Machine-learning estimates, not calculations

F-43m AlAs(111)B on P2/c GdTaO4(010); ML-predicted r2SCAN+rVV10; work of separation: 0.9 J/m²
Cmce Ga(111) on P63/mmc Ta2AlC(0001); ML-predicted r2SCAN+rVV10; work of separation: 3.99 J/m²
NaTl-type LiGa(110) covered by bcc Li(110); ML-predicted r2SCAN+rVV10; work of separation: 1.36 J/m²
La(111) on Ti-ended Ti2SC(0001) (211 MAX structure); ML-predicted r2SCAN+rVV10 (remark: this method has passed no lab check, and failed one on pairs that react); work of separation: 2.63 J/m²
perovskite Ti3AlN(100) covered by cubic RuAl(100); ML-predicted r2SCAN+rVV10; work of separation: 7.13 J/m²
orthorhombic SiS2(010) covered by tetragonal KN3(112); ML-predicted r2SCAN+rVV10; work of separation: 0.21 J/m²
hexagonal Nb3Se4(10-10) covered by cubic Ca(100); ML-predicted r2SCAN+rVV10; work of separation: 1.53 J/m²
monoclinic Zn2V2O7(111) covered by fcc Cu(111); ML-predicted r2SCAN+rVV10 (remark: this method failed a lab check: work of separation); work of separation: 1.08 J/m²
L12 ThRh3(110) covered by cubic Co2MnGa(110); ML-predicted r2SCAN+rVV10; work of separation: 4.48 J/m²
cubic CaS(100) covered by tetragonal WB(001); ML-predicted r2SCAN+rVV10 (remark: this method failed a lab check: work of separation); work of separation: 0.69 J/m²
Pm-3m ErMg(110) on Fm-3m PtIn2(110); ML-predicted r2SCAN+rVV10; work of separation: 2.59 J/m²
orthorhombic CaBr2(100) covered by orthorhombic Ag3PS4(100); ML-predicted r2SCAN+rVV10; work of separation: 0.46 J/m²